At the ML-r²SCAN, quasi-harmonic to first order level, LaTe8Tm6 (#12) shows an average linear CTE at 300 K (r2SCAN) of 12.4 10⁻⁶/K. At the ML-r2SCAN meta-GGA level, Bi2Cu3O11P2 (#2) shows a direction-averaged coefficient of linear thermal expansion (CLTE) at 300 K of 9.2 10⁻⁶/K. At the ML-r2SCAN meta-GGA level, Li3AlN2 (Ia-3) shows a direction-averaged coefficient of linear thermal expansion (CLTE) at 300 K of 13.5 10⁻⁶/K. At the ML-r²SCAN, quasi-harmonic to first order level, CoGa3Ti12 (#123) shows an average linear CTE at 300 K (r2SCAN) of 9.3 10⁻⁶/K. At the ML-r2SCAN meta-GGA level, GeTa (#63) shows a direction-averaged coefficient of linear thermal expansion (CLTE) at 300 K of 8.9 10⁻⁶/K. At the ML-r2SCAN meta-GGA level, ZrMn3Ge3Ru (Cm) shows a direction-averaged coefficient of linear thermal expansion (CLTE) at 300 K of 12.4 10⁻⁶/K. According to ML-r²SCAN+U, Ca2MnO6Pt (#12) has a direction-averaged coefficient of linear thermal expansion (CLTE) at 300 K of 7.4 10⁻⁶/K. According to ML-r2SCAN meta-GGA, PtRhAu8 (I4/m) has a direction-averaged coefficient of linear thermal expansion (CLTE) at 300 K of 14.4 10⁻⁶/K. At the ML-r2SCAN meta-GGA level, B2C6Co6FeLa3Y3 (#11) shows a direction-averaged coefficient of linear thermal expansion (CLTE) at 300 K of 7.3 10⁻⁶/K. According to ML-r2SCAN meta-GGA, lanthanum oxyselenide (#164) has a direction-averaged coefficient of linear thermal expansion (CLTE) at 300 K of 9.6 10⁻⁶/K. At the ML-r²SCAN, quasi-harmonic to first order level, Se3Sn2Tl2 (#198) shows an average linear CTE at 300 K (r2SCAN) of 25.1 10⁻⁶/K. According to ML-r²SCAN+rVV10, quasi-harmonic to first order, Cd2Co3Ti2 (#164) has an average linear CTE at 300 K (r2SCAN) of 12.1 10⁻⁶/K. At the ML-r²SCAN, quasi-harmonic to first order level, KN2O6Rb (#15) shows an average linear CTE at 300 K (r2SCAN) of 31.9 10⁻⁶/K. According to ML-r²SCAN, quasi-harmonic to first order, Ge2Ir15Pd8Pt4 (C2/m) has an average linear CTE at 300 K (r2SCAN) of 8.3 10⁻⁶/K. According to ML-r2SCAN meta-GGA, silver pertechnetate (#88) has a direction-averaged coefficient of linear thermal expansion (CLTE) at 300 K of 16.4 10⁻⁶/K. At the ML-r²SCAN, quasi-harmonic to first order level, In3Mn2Pd7Sr2 (#123) shows an average linear CTE at 300 K (r2SCAN) of 16.6 10⁻⁶/K.